Predictions of a model fitted to DFT for materials that may not exist:

Formula & Symmetry & Theory & C11 [GPa] \\
\hline
WMoO6 & P21/c & ML-r2SCAN meta-GGA & 132 \\
GaMgAsS & P3m1 & ML-r²SCAN+rVV10 & 112 \\
Sc6TiIn5 intermetallic & Cmmm & ML-r2SCAN meta-GGA & 151 \\
niobium arsenide NbAs2 & C2/m & ML-r2SCAN meta-GGA & 271 \\
Ti2Cr3N4 & Aem2 & ML-r2SCAN meta-GGA & 442 \\
calcium strontium vanadium oxide Ca2SrV2O8 & R3m & ML-r2SCAN meta-GGA & 138 \\
europium silver germanide EuAg4Ge8 & I4/mmm & ML-r2SCAN meta-GGA & 105 \\
Mn3FePd4 intermetallic & Cmmm & ML-r2SCAN meta-GGA & 209 \\